Estimated by a model fitted to DFT

hafnium orthosilicate (HfSiO4) (I41/amd), yttrium–magnesium complex (YSi–MgHf) by surrogate HSE06 => pairing energy (neutral defects, positive if bound) 1.68 eV
alpha-quartz silicon dioxide, selenium–hafnium complex (SeO–HfSi) by ML-estimated HSE06 => pairing energy ((Hf_{Si}–Se_{O}) (q = -2) from Hf_{Si} (q = -1) + Se_{O} (q = 0) + e⁻, positive if bound) 1.17 eV
InGaZnO4 (P2/m), O on Ga's site next to Sc on Zn's site, an ordered alloy by surrogate HSE06 => pairing energy (neutral defects, positive if bound) 1.37 eV
monoclinic hafnia, tellurium–fluorine complex (TeO–FO) by ML-HSE06 => pairing energy ((F_{O}–Te_{O}) (q = +3) from F_{O} (q = +1) + Te_{O} (q = +2), positive if bound) 0.03 eV
3C-silicon carbide, interstitial calcium diffusion, q = +2 by surrogate HSE06 => migration barrier 2.29 eV
monoclinic gallium(III) oxide, potassium–copper complex (K_{i}–Cu_{i}) by ML-estimated HSE06 => pairing energy (neutral defects, positive if bound) 0.84 eV
zinc-blende boron nitride, interstitial bromine diffusion, q = +3 by ML-predicted HSE06 => migration barrier 3.64 eV
zinc(II) selenide (ZnSe), vacancy–niobium complex (VZn–NbZn) by ML-estimated HSE06 => pairing energy ((Nb_{Zn}–Va_{Zn}) (q = +1) from Nb_{Zn} (q = +1) + Va_{Zn} (q = 0), positive if bound) 0.29 eV